Formula, Symmetry, Functional, Remark, Result
SnYAs3, "Pbca, orthorhombic", ML-r²SCAN, -, width of hyperbolic range 0.114 eV
AuAg8Pd2, "C2/m, monoclinic", ML-r²SCAN, -, sunlight absorbed by an opaque piece 24.5 %
Ga9Zn3ZrLa2, "Cmmm, orthorhombic", ML-r²SCAN, -, permittivity at 633 nm (ε2) 31.6
Sc5Te8, "R-3m, rhombohedral", ML-r2SCAN+rVV10, -, density 5.21 g/cm³
V2SeS7, "C2/c, monoclinic", ML-r2SCAN+rVV10 and HSE06, -, total infrared intensity 899 km/mol
Y4CaK2Ge2O11, "C2, monoclinic", ML-rev-vdW-DF2, -, volume 14.7 Å³/atom
RbH3N4O12, "R3, rhombohedral", ML-r²SCAN, -, minimum lattice thermal conductivity 0.624 W/(m K)
Mg2CaTeO6, "R3, rhombohedral", ML-r²SCAN, -, widest phonon gap 43 cm-1
magnesium fluoride (110) covered by lead(001), -, ML-r2SCAN+rVV10, this method failed a lab check, contact angle 108 degrees
In2BeTe3S, "P1, triclinic", ML-r2SCAN+rVV10, -, mean phonon frequency 173 cm-1
LuAlTeO6, P1, ML-r²SCAN, -, highest polar longitudinal frequency 825 cm-1
LaAu3F12, R-3c, ML-HSE06, -, birefringence 0.091
AlPt2Ba2, "C2/c, monoclinic", ML-r²SCAN, -, elastic constant (C11) 90 GPa
Zn4Pd3, "Pmna, orthorhombic", ML-r²SCAN, -, lowest plasmon 11.9 eV
Ga2V2Nb5K3O22, "Pmm2, orthorhombic", ML-r2SCAN + SOC, -, valence spin splitting 0.03 meV
AlMg4Ge3, "Pmm2, orthorhombic", ML-r²SCAN, -, sunlight absorbed by an opaque piece 47.1 %